Estimated by a model fitted to DFT

Crystal, Symmetry, Case, Functional, Remark, Result
ferroelectric orthorhombic hafnium oxide, -, bromine-on-oxygen substitution neighboring a nickel-on-hafnium substitution (BrO–NiHf), surrogate DFT-HSE06, -, binding energy for neutral pair from neutral constituents (positive means attraction) 5.24 eV
α-quartz germanium dioxide, P3121, scandium-on-germanium substitution neighboring a zinc-on-germanium substitution (ScGe–ZnGe), ML-predicted DFT-HSE06, -, binding energy for Sc(Ge) (q = 0) + Zn(Ge) (q = 0) ⇌ (Sc(Ge)-Zn(Ge)) (q = 0) (positive means attraction) 1.4 eV
4H-silicon carbide, -, iron in an interstitial position neighboring nickel in an interstitial position (Fe(i)–Ni(i)), ML-estimated DFT-HSE06, shallow levels aren't counted, acceptor level (0/-) below E_c 0.21 eV
diamond-cubic silicon, Fd-3m, "diffusion of the Ta(Si)-Vac(Si) complex, singly negative", ML-estimated DFT-HSE06, -, migration barrier 2.31 eV
monoclinic zirconia, P21/c, barium-on-zirconium substitution neighboring a tin-on-zirconium substitution (BaZr–SnZr), surrogate DFT-HSE06, -, binding energy for Ba(Zr) (q = +1) + Sn(Zr) (q = 0) ⇌ (Ba(Zr)-Sn(Zr)) (q = +1) (positive means attraction) 0.65 eV
ordered Hf0.5Zr0.5O2, Pc, "silicon-on-hafnium substitution neighboring a native oxygen interstitial (Si(Hf)–O(i)), ordered arrangement of the alloy atoms", ML-DFT-HSE06, -, binding energy for Si(Hf) (q = 0) + O(i) (q = -2) ⇌ (Si(Hf)-O(i)) (q = -2) (positive means attraction) 0.92 eV
Al2O3, R-3c, "Te migration by the vacancy mechanism, corundum, on O's site, paired with a vacancy of O, charge +2", ML-estimated DFT-r2SCAN, -, migration barrier 3.23 eV
diamond (carbon), -, tungsten at a substitutional site neighboring vanadium in an interstitial position, ML-estimated DFT-HSE06, shallow levels aren't counted, double donor level (2+/+) above E_v 1.86 eV
wurtzite AlN, P63mc, Hf on Al's site next to interstitial Co, surrogate DFT-HSE06, -, binding energy for neutral pair from neutral constituents (positive means attraction) 1.19 eV
2H-WS2, P63/mmc, Ca on W's site next to Re on W's site, ML-predicted DFT-HSE06, shallow levels aren't counted, acceptor level (0/-) above E_v 0.21 eV
quartz (silica), P3221, fluorine-on-oxygen substitution neighboring copper in an interstitial position (F(O)–Cu(i)), ML-estimated DFT-HSE06, -, binding energy for neutral pair from neutral constituents (positive means attraction) 4.15 eV
B4 zinc oxide, -, silver-on-zinc substitution neighboring a titanium-on-zinc substitution (AgZn–TiZn), ML-predicted DFT-HSE06, -, binding energy for Ag(Zn) (q = 0) + Ti(Zn) (q = +2) ⇌ (Ag(Zn)-Ti(Zn)) (q = +2) (positive means attraction) 0.29 eV
zinc-blende gallium arsenide, F-43m, silver-on-gallium substitution neighboring a scandium-on-gallium substitution (AgGa–ScGa), ML-predicted DFT-HSE06, -, binding energy for E_F at the VBM (positive means attraction) 0.05 eV
bixbyite In2O3, Ia-3, C on O's site next to interstitial Fe, estimated DFT-HSE06, -, binding energy for E_F at the CBM (positive means attraction) 1.06 eV
bixbyite yttrium oxide, Ia-3, "migration of the nitrogen interstitial, singly negative", ML-predicted DFT-r2SCAN, -, migration barrier 1.56 eV